Surrogate-model predictions

CuAl (001)/TmIn3 (100) interface by ML-predicted r2SCAN+rVV10 => ideal work of separation (W_sep) 2.42 J/m^2
CuInTe2 (103)/ZnCl2 (100) interface by ML-predicted r2SCAN+rVV10 => ideal work of separation (W_sep) 0.49 J/m^2
YH2 (110)/cubic GaN (110) interface by ML-predicted r2SCAN+rVV10 (remark: this method failed a lab check: work of separation) => ideal work of separation (W_sep) 1.8 J/m^2
Y2BiO2 (101)/InS (100) interface by ML-predicted r2SCAN+rVV10 (remark: this method failed a lab check: work of separation) => ideal work of separation (W_sep) 0.84 J/m^2
P42/mnm MnF2(100) on F-43m InSb(110) by ML-predicted r2SCAN+rVV10 => ideal work of separation (W_sep) 0.51 J/m^2
NaHoS2 (10-14)/RbO (001) interface by ML-predicted r2SCAN+rVV10 => ideal work of separation (W_sep) 0.26 J/m^2
Sn (100)/TlBr (110) interface by ML-predicted r2SCAN+rVV10 (remark: this method failed a lab check: work of separation) => ideal work of separation (W_sep) 0.42 J/m^2
TaAs2 (20-1)/Ac2O3 (0001) interface by ML-predicted r2SCAN+rVV10 (remark: this method failed a lab check: work of separation) => ideal work of separation (W_sep) 1.36 J/m^2
Co2B (110)/TaNi3 (010) interface by ML-predicted r2SCAN+rVV10 => ideal work of separation (W_sep) 5.09 J/m^2
NbB2 (10-11)/Nb2C (100) interface by ML-predicted r2SCAN+rVV10 => ideal work of separation (W_sep) 3.13 J/m^2
LuRh2 (100)/4H SiC (10-10) interface by ML-predicted r2SCAN+rVV10 (remark: this method failed a lab check: work of separation) => ideal work of separation (W_sep) 3.41 J/m^2
Ir (001)/orthorhombic perovskite-type LaGaO3 (120) interface by ML-predicted r2SCAN+rVV10 (remark: this method failed a lab check: a work of adhesion's change between two substrates) => separation work 1.76 J/m^2